Machine-learning estimates, not calculations

We ran surrogate r²SCAN+rVV10 on P4/nmm BaZrN2(001) on Fm-3m Cs2TeCl6(110) and found that its work of separation per unit area is 0.51 J m⁻².